Machine-learning estimates, not calculations

compound, functional, remark, W_sep [J m⁻²]
cubic LuS (100)/hexagonal NbN (10-12) interface, ML-r2SCAN+rVV10, -, 2.87
trigonal InSiTe3 (0001)/hexagonal MnTe (0001) interface, ML-r2SCAN+rVV10, -, 0.29
hexagonal CuS (0001)/tetragonal Rb2HgO2 (101) interface, ML-r2SCAN+rVV10, this method failed a lab check: work of separation, 0.69
cubic LuPd (111)/cubic YB6 (110) interface, ML-r2SCAN+rVV10, -, 3.63
P4/nmm ZrSiS(001) on I-42d CuBS2(101), ML-r2SCAN+rVV10, this method failed a lab check: work of separation, 0.59
monoclinic Ga2Se3 (010)/orthorhombic BaB2Se6 (001) interface, ML-r2SCAN+rVV10, -, 0.29
F-43m BP(110) on F-43m CdTe(110), ML-r2SCAN+rVV10, -, 0.79
zinc blende-type BN (110) with a Ni (111) overlayer, ML-r2SCAN+rVV10, this method failed its lab check, 2.12
2H-AgAlO2 (10-10)/SnSe (111) [Cmcm] interface, ML-r2SCAN+rVV10, -, 0.49
hexagonal Dy (10-11)/rhombohedral KPrO2 (0001) interface, ML-r2SCAN+rVV10, this method failed a lab check: work of separation, 0.49
cubic InAs (110)/rhombohedral KDyS2 (10-14) interface, ML-r2SCAN+rVV10, -, 0.47
L10 NbIr (110)/cubic FeNi3 (100) interface, ML-r2SCAN+rVV10, -, 5.33
L12 VRh3 (111)/4H-CdBr2 (0001) [4H polytype] interface, ML-r2SCAN+rVV10, this method failed a lab check: work of separation, 0.47
B-terminated NbB2 (0001) with a Mo (110) overlayer, ML-r2SCAN+rVV10, "this method has passed no lab check, and failed one on pairs that react", 5.09
rhombohedral Ca2PI (10-14)/antifluorite Mg2Si (110) interface, ML-r2SCAN+rVV10, -, 0.9
TiB (210) with an Au (111) overlayer, ML-r2SCAN+rVV10, "this method has passed no lab check, and failed one on pairs that react", 2.88